# Approximate values from a learned model for materials that may not exist (not first-principles results)

At the ML-r2SCAN+rVV10 level, bilayer CrAg2Se4 (remark: this method failed a lab check) shows a reversible work of separation per unit interface area of 0.347 J/m².